Estimated by a model fitted to DFT

{"compound": "Cmcm YGe3(010) on I-42m Cu2CdGeTe4(001)", "method": "ML-r2SCAN+rVV10", "remark": "this method failed a lab check: work of separation", "work of separation W_sep [J/m²]": 1.9}
{"compound": "AlB2-type YSi2 (10-10) grown on monoclinic Ni5Ge3 (100)", "method": "ML-r2SCAN+rVV10", "work of separation W_sep [J/m²]": 3.4}
{"compound": "orthorhombic Zr2Se (100) grown on Heusler Co2FeGa (111)", "method": "ML-r2SCAN+rVV10", "work of separation W_sep [J/m²]": 3}
{"compound": "hexagonal Ti (10-11) grown on orthorhombic LaYO3 (110)", "method": "ML-r2SCAN+rVV10", "remark": "this method failed a lab check: work of separation", "work of separation W_sep [J/m²]": 2.4}
{"compound": "tetragonal Sn (101) grown on rhombohedral NaErS2 (0001)", "method": "ML-r2SCAN+rVV10", "remark": "this method failed a lab check: work of separation", "work of separation W_sep [J/m²]": 0.5}
{"compound": "orthorhombic ZrPtGe (001) grown on trigonal Ti2O (0001)", "method": "ML-r2SCAN+rVV10", "work of separation W_sep [J/m²]": 4.5}
{"compound": "cubic LaSn3 (111) grown on trigonal Pd3P2S8 (0001)", "method": "ML-r2SCAN+rVV10", "remark": "this method failed a lab check: work of separation", "work of separation W_sep [J/m²]": 0.4}
{"compound": "tetragonal VNi3 (001) grown on fcc Co (111)", "method": "ML-r2SCAN+rVV10", "work of separation W_sep [J/m²]": 5.4}
{"compound": "ferroelectric orthorhombic HfO2 (110) grown on cubic Cs2TeCl6 (110)", "method": "ML-r2SCAN+rVV10", "work of separation W_sep [J/m²]": 0.4}
{"compound": "tetragonal TaAs (001) grown on cubic InP (110)", "method": "ML-r2SCAN+rVV10", "remark": "this method failed a lab check: work of separation", "work of separation W_sep [J/m²]": 2.3}
{"compound": "P-3m1 Cs2PtC2(10-10) on Pbca HfO2(011)", "method": "ML-r2SCAN+rVV10", "work of separation W_sep [J/m²]": 0.9}
{"compound": "cubic TiIr3 (110) grown on C15 MgCu2 (100)", "method": "ML-r2SCAN+rVV10", "work of separation W_sep [J/m²]": 3.9}
{"compound": "B2 TbMg (100) grown on bcc Na (100)", "method": "ML-r2SCAN+rVV10", "work of separation W_sep [J/m²]": 0.9}
{"compound": "fcc Rh (111) grown on MoSi2-type OsAl2 (110)", "method": "ML-r2SCAN+rVV10", "remark": "this method failed a lab check: work of separation", "work of separation W_sep [J/m²]": 5}
{"compound": "tetragonal TaP (103) grown on orthorhombic Y4C5 (010)", "method": "ML-r2SCAN+rVV10", "work of separation W_sep [J/m²]": 2.4}
{"compound": "β-Mo2N (001) grown on fcc Rh (110)", "method": "ML-r2SCAN+rVV10", "work of separation W_sep [J/m²]": 4}
{"compound": "bcc Ta (110) grown on orthorhombic ZrGe2 (010)", "method": "ML-r2SCAN+rVV10", "work of separation W_sep [J/m²]": 4.8}
{"compound": "tetragonal Mo2B (101) grown on tetragonal NbPd3 (101)", "method": "ML-r2SCAN+rVV10", "work of separation W_sep [J/m²]": 5.4}
{"compound": "Fd-3m YRh2(111) on Pm-3m HoTl(111)", "method": "ML-r2SCAN+rVV10", "work of separation W_sep [J/m²]": 3.5}
{"compound": "P63/mmc WSe2(0001) on Fm-3m Cs2SnCl6(111)", "method": "ML-r2SCAN+rVV10", "work of separation W_sep [J/m²]": 0.3}
{"compound": "hexagonal ZrB2 (10-11) grown on fcc Al (100)", "method": "ML-r2SCAN+rVV10", "work of separation W_sep [J/m²]": 2.7}
{"compound": "I4/mcm CoSn2(110) on Fd-3m YRh2(111)", "method": "ML-r2SCAN+rVV10", "work of separation W_sep [J/m²]": 3.8}
{"compound": "tetragonal TiAlN2 (110) [rock salt (100)] grown on tetragonal Ta2Ni (110)", "method": "ML-r2SCAN+rVV10", "work of separation W_sep [J/m²]": 3.1}
{"compound": "orthorhombic CaSO4 (100) grown on rhombohedral RbSmO2 (0001)", "method": "ML-r2SCAN+rVV10", "work of separation W_sep [J/m²]": 0.4}
{"compound": "cubic ScPt3 (111) grown on cubic SrTiO3 (110)", "method": "ML-r2SCAN+rVV10", "remark": "this method failed a lab check: work of separation", "work of separation W_sep [J/m²]": 1.4}
{"compound": "monoclinic TaAs2 (10-1) grown on CsCl-type TmTl (111)", "method": "ML-r2SCAN+rVV10", "work of separation W_sep [J/m²]": 2.3}
{"compound": "Cmcm HfTe5(021) on I4/m CsAgO(101)", "method": "ML-r2SCAN+rVV10", "remark": "this method failed a lab check: work of separation", "work of separation W_sep [J/m²]": 0.4}
{"compound": "CrB-type NiB (111) grown on rhombohedral NaLuS2 (0001)", "method": "ML-r2SCAN+rVV10", "remark": "this method failed a lab check: work of separation", "work of separation W_sep [J/m²]": 0.5}
{"compound": "tetragonal BaSe3 (101) grown on monoclinic Ba2Bi2O5 (10-1)", "method": "ML-r2SCAN+rVV10", "work of separation W_sep [J/m²]": 0.7}
{"compound": "bcc V (111) grown on orthorhombic V2B3 (111)", "method": "ML-r2SCAN+rVV10", "work of separation W_sep [J/m²]": 5}
{"compound": "fcc Rh (100) grown on cubic NaCl (100)", "method": "ML-r2SCAN+rVV10", "remark": "this method failed a lab check: work of separation", "work of separation W_sep [J/m²]": 0.6}
{"compound": "Pm-3m Cu3Au(100) on F-43m GaSb(100)", "method": "ML-r2SCAN+rVV10", "remark": "this method failed a lab check: work of separation", "work of separation W_sep [J/m²]": 2}